Predictions of a model fitted to DFT for real and hypothetical materials:

Within an ML model of a dielectric-dependent hybrid + spin-orbit coupling, BiSc0.5In0.5O3/Sr0.5Ca0.5ZrO3 on K0.5Na0.5TaO3(001) (remark: this method failed a lab check) is found to have a conduction band offset (Sr0.5Ca0.5ZrO3 relative to BiSc0.5In0.5O3) of 1.07 eV.

Within ML-r²SCAN+rVV10, the (10-11) facet of ZnInAsSe (P63/mmc) is found to have a surface energy per unit area of 0.71 J/m2.

Within ML-r²SCAN+rVV10, In27P26N (F-43m) is found to have a bulk elastic modulus of 71 GPa.

S vacancy migration in ordered Hg0.5Cd0.5S (P-4m2) (ion charge: -2, path: the easiest) was studied in ML-r²SCAN+rVV10 on a learned potential's paths, where its diffusion energy barrier equals 0.77 eV.

Within ML-r²SCAN, Si0.51W0.49Ox glass (remark: a learned potential made the glass) is found to have a static relative permittivity εr of 6.51.

Within ML-r²SCAN+rVV10 with HSE06 band edges, the point defect N_S in Sr8Mn4AlSn3S20 (P1) (at the chemical potential limit most favorable to the defect) (remark: further charges may be stable) is found to have a defect formation energy E^f for a mid-gap Fermi level of 2.78 eV.

Within ML-HSE06 + spin-orbit coupling, In0.25Al0.75As/In0.6875Ga0.3125As on In0.0625Ga0.9375As(001) (remark: this method failed a lab check) is found to have a conduction band offset (In0.6875Ga0.3125As relative to In0.25Al0.75As) of -0.79 eV.

TlLiRe2O8 (C2/m) was studied in ML-r²SCAN+rVV10, where its formation energy equals -1.85 eV atom⁻¹.

Within ML-GW (G0W0 from r²SCAN), Zn4BeTe5 (I-4) is found to have a predicted bandgap energy of 2.99 eV.

Within ML-r²SCAN with HSE06 band edges, the BAs (110)/ScIn3 interface (remark: this method failed a lab check) is found to have a ΦBn of 1.47 eV.

Ti5Sn3 on GaAs(001) was studied in ML-r²SCAN, where its γ_int equals -0.08 J/m2.

LiNiAl2 (Fm-3m) was studied in ML-r²SCAN, where its plasma energy ħω_p equals 6.91 eV.